Estimates for ideal, clean interfaces

Compound  Method  Remark  Ideal work of separation (W_sep) [J/m2]
AgBr(100) covered by Gd3BiO3(20-1)  ML-estimated r2SCAN+rVV10  -  1.41
Ta2AlC(0001) covered by SrNbO3(101)  ML-estimated r2SCAN+rVV10  -  3.25
DyH2(110) covered by MgAg(110)  ML-estimated r2SCAN+rVV10  -  1.31
YP(100) covered by Fe3Al2Si4(010)  ML-estimated r2SCAN+rVV10  -  1.37
TlI(111) covered by Zr2InN(0001)  ML-estimated r2SCAN+rVV10  this method failed a lab check: work of separation  1.31
LaLuO3(100) covered by SrF2(110)  ML-estimated r2SCAN+rVV10  -  0.96
Mg3NF3(100) covered by Mo2N(001)  ML-estimated r2SCAN+rVV10  this method failed a lab check: work of separation  2.36
Pd3S(111) covered by BaAg5(10-10)  ML-estimated r2SCAN+rVV10  -  2.54